Approximate values: calculated results with some random noise added.

Result for Zn0.375Cd0.625S/ZnSe on GaAs(001), approximate HSE06 + SOC level, band offset CBM(second layer) − CBM(first layer): about 0.5 eV.
Note that the approximate HSE ΔE_m ([0 0 1] direction) for interstitial Co diffusion in HfSiO4 (I41/amd, zircon-type, q=0, unpaired electrons: 1) is 1.0 eV.
Applied to a nearest-neighbor Lu(Hf)–Ca(Hf) pair in monoclinic HfO2 (remark: the host may rearrange around Ca_Hf–Lu_Hf(0); the host may rearrange around Ca_Hf(0)), approximate HSE gives the pair binding energy (positive means attraction) for neutral defects as about 1.22 eV.
What does approximate r²SCAN give for the charge-state transition level (+/0) referenced to the VBM of a nearest-neighbor H(i)–Pd(Si) pair in Si? about 0.0 eV.
Method: approximate r²SCAN; property: highest TS energy among impurity hops; structure: W-vacancy-assisted migration of W-site Ag in W; value: about 0.6 eV.
